Compound	Symmetry	Case	Theory	Remark	Result
NaNb0.75Sb0.25O3–PbHf0.25Ti0.75O3 heterointerface (substrate: LSAT(001))	-	-	an ML model of a dielectric-dependent hybrid+SOC	this method failed a lab check	valence band offset (NaNb0.75Sb0.25O3 relative to PbHf0.25Ti0.75O3) -1.60 eV
Be3Nb4Co6O22	P2_1/m	temperature: 300	ML-r2SCAN	-	lattice contribution to the thermal conductivity at 300 K (directional average, single isotope per element, r2SCAN + BTE) 17.1 W/(m·K)
Ti2GeSi	Pmn2_1	-	ML-r2SCAN	-	estimated bandgap energy 0.00 eV
In0.8125Al0.1875As–Hg0.375Zn0.625S0.25Se0.75 heterointerface (substrate: GaSb(001))	-	-	ML-HSE06+SOC	this method failed a lab check	valence band offset (In0.8125Al0.1875As relative to Hg0.375Zn0.625S0.25Se0.75) 0.33 eV
Rh3Ir2Zn	P4/mmm	-	ML-r2SCAN, quasi-harmonic to first order	-	r²SCAN orientation-averaged coefficient of linear thermal expansion at 300 K 9.0 ppm/K
Mo3Sr2As4	Immm	(021) surface	ML-r2SCAN	-	surface energy σ 0.72 J m⁻²
ZrRu2 on H-terminated diamond(111)	-	-	ML-r2SCAN with HSE06 band edges	this method failed a lab check	barrier height ΦBn 3.73 eV
Si0.25Ge0.75/Si0.34375Ge0.5625Sn0.09375 on Si(001)	-	-	ML-HSE06+SOC	this method failed a lab check	valence band offset (Si0.25Ge0.75 relative to Si0.34375Ge0.5625Sn0.09375) -0.13 eV
Ru4B	P-3m1	V_B (q = 0) defect, B-rich	ML-r2SCAN	-	defect formation energy 1.51 eV
Tb5Co3Ni2Ge5	P-6	-	ML-r2SCAN	-	average linear thermal expansivity at T = 300 K 11.7 ppm/K
Al3CdGaSbTe6	Pmn2_1	-	ML-r2SCAN	-	lattice contribution to the thermal conductivity at 300 K (directional average, single isotope per element, r2SCAN + BTE) 2.76 W/(m·K)
NiGe(001) contact on Zr3GeO8(001)	-	-	ML-r2SCAN+rVV10 with HSE06 band edges	this method failed a lab check	barrier height ΦBn 1.32 eV
La3Al2Si2 (010) surface	C2/m	-	ML-r2SCAN	-	work function Φ 3.28 eV
ZrNi20O32	P41	-	ML-r2SCAN+U	-	formation energy from the elements -1.09 eV atom⁻¹
Mg9Si2Ag4Hg5S20	P-1	S migration by the vacancy mechanism, charge: -2, path: the easiest	ML-r2SCAN+rVV10 on a learned potential's paths	-	migration barrier 0.93 eV
CsRb3K2F6	C2/m	-	ML-r2SCAN, quasi-harmonic to first order	-	r²SCAN orientation-averaged coefficient of linear thermal expansion at 300 K 29.8 ppm/K
a-Si28Se52S20	-	-	ML-r2SCAN+rVV10	a learned potential made the glass	Young's modulus E 11.8 GPa
La2NbPt3Si4 (210) surface	P-4m2	-	ML-r2SCAN	-	r2SCAN Ead(CO) -2.00 eV
a-Al0.65B0.18Ba0.17O0.783N0.421	-	-	ML-r2SCAN	a learned potential made the glass	ε(0) 9.6
ScGeNbO6	Pnc2	-	ML-r2SCAN	-	static k value 25.7
Ta(100) contact to single-layer ZrS3	-	-	ML-r2SCAN+rVV10 with HSE06 band edges	this method failed a lab check	barrier height ΦBn -0.05 eV
amorphous Si9Ge43S48	-	-	ML-r2SCAN+rVV10	a learned potential made the glass	volumetric mass density 3.39 g cm⁻³
P-3m1 ZrSe2(0001) on P-3m1 MgAl2C2(0001)	-	-	ML-r2SCAN+rVV10 with HSE06 band edges	-	valence band offset (ZrSe2 relative to MgAl2C2) -0.38 eV
NbZn2Al	Cm	(100) surface	ML-r2SCAN	-	work function Φ 4.35 eV
Mg3La on ZnO(000-1)	-	-	ML-r2SCAN	-	interfacial energy -6.80 J m⁻²
RbDyS2(11-20)/Te2O5(100) interface	-	-	ML-r2SCAN+rVV10 with HSE06 band edges	4f levels left out	valence band offset (RbDyS2 relative to Te2O5) 1.90 eV
Ca5Al2P6	Pbam	Y_P defect	ML-r2SCAN with HSE06 band edges	further charges may be stable	(0/-) thermodynamic transition level above the valence band edge 0.86 eV
SiBi12Sb4Au7	P-6m2	(0001) surface	ML-r2SCAN+rVV10	-	surface energy σ 0.50 J m⁻²
CoSn2(101)/BAs(110) interface	-	-	ML-r2SCAN+rVV10	this method failed a lab check	interface separation energy 1.23 J m⁻²
Gd2Be2GeO7	P-421m	-	ML-r2SCAN	-	static k value 12.1
Li2CaS2 (0001) surface	P-3m1	-	ML-r2SCAN	-	VBM depth below vacuum 4.56 eV
SnF3(110)/ThNiSn(100) interface	-	-	ML-r2SCAN+rVV10 with HSE06 band edges	-	valence band offset (SnF3 relative to ThNiSn) -2.75 eV